triclinic ZnMo2O7 (space group #1) by ML-r2SCAN → estimated band-gap energy 2.62 eV
orthorhombic YSe3 (space group #63) by ML-optB86b-vdW → estimated band-gap energy 0.00 eV
hexagonal Mg2Ti2SiP6Ru5 (space group #194) by ML-r2SCAN+rVV10 → estimated band-gap energy 0.00 eV
cubic BaPdSe (space group #198) by ML-r2SCAN → estimated band-gap energy 0.85 eV
hexagonal ErIrPb (space group #189) by ML-r2SCAN (remark: 4f levels left out) → estimated band-gap energy 0.00 eV
orthorhombic Y3Mg12NbIn6Sn5 (space group #21) by ML-r2SCAN → estimated band-gap energy 0.00 eV
triclinic Zn2InO4 (space group #1) by ML-r2SCAN → estimated band-gap energy 0.63 eV
tetragonal Gd9Al2GaNi3S21 (space group #99) by ML-r2SCAN → estimated band-gap energy 0.86 eV
monoclinic Ag3Sc3HfS8 (space group #12) by ML-r2SCAN → estimated band-gap energy 1.40 eV
rhombohedral K2NaPBr6 (space group #148) by ML-r2SCAN+rVV10 → estimated band-gap energy 2.86 eV
Be2MnTiO5 (space group Ima2) by ML-r2SCAN+U → estimated band-gap energy 1.58 eV
orthorhombic Ta3Zn5Pd12Au10 (space group #38) by ML-r2SCAN → estimated band-gap energy 0.00 eV